Estimated by a model fitted to DFT

Compound	Space group	Case	Method	Remark	Result
wurtzite GaN	-	As on N's site next to interstitial C	ML-estimated HSE06	shallow levels aren't counted	charge transition level (0/-1) below the conduction band minimum 0.23 eV
rhombohedral LaAlO3	-	first-neighbour pair formed by substitutional Re on the La site and the Ni_i defect	ML-estimated HSE06	shallow levels aren't counted	+3/+2 thermodynamic level below the CBM 3.14 eV
β-Ga2O3	-	complex of a La atom occupying a Ga site and an extra, interstitial Cl atom	ML-estimated HSE06	shallow levels aren't counted	+2/+1 level below the conduction band minimum 3.84 eV
rutile SnO2	-	Si on Sn's site next to Ti on Sn's site	ML-estimated HSE06	shallow levels aren't counted	+1/0 level below the conduction band minimum 2.11 eV
anatase TiO2	I41/amd	Ga on O's site next to Sc on Ti's site	estimated HSE06	shallow levels aren't counted	transition level below conduction band (-1/-2) 0.47 eV
Si2N2O	Cmc21	Ta on the Si sublattice and a single Al atom replacing Si on neighbouring sites	ML-estimated HSE06	shallow levels aren't counted	ε(+1/0) measured down from the conduction band edge 6.36 eV
4H-SiC	-	tungsten replacing a silicon atom next to interstitial nitrogen	ML-estimated HSE06	shallow levels aren't counted	depth of the +1/0 level below the CBM 1.26 eV
monoclinic ZrO2	-	nearest-neighbour pair of one N atom in an interstitial position and Si substituting for Zr	surrogate HSE06	shallow levels aren't counted	CBM-referenced depth of ε(-1/-2) 1.54 eV
bulk hexagonal BN	-	nearest-neighbor pair of lithium at a boron site and substitutional carbon on the boron sublattice	surrogate HSE06	shallow levels aren't counted	transition level below conduction band (+1/0) 4.63 eV
InGaZnO4	P2/m	germanium replacing a zinc atom beside iron in place of one indium atom, an ordered alloy	ML-HSE06	shallow levels aren't counted	E_C − ε(+2/+1) 1.07 eV
2H-WS2	-	silver-on-tungsten substitution neighboring vanadium at an interstitial site	estimated DFT-HSE06	shallow levels aren't counted	transition level below conduction band (0/-1) 0.97 eV
monoclinic HfO2	P21/c	N atom occupying an O site next to substitutional Na on the Hf sublattice	surrogate HSE06	shallow levels aren't counted	charge transition level (-1/-2) below the conduction band minimum 2.98 eV